Surrogate-model predictions:

ML-hybrid DFT (HSE06) run on Nb3Pd11Te12 [P1] finished: predicted band gap = 0.00 eV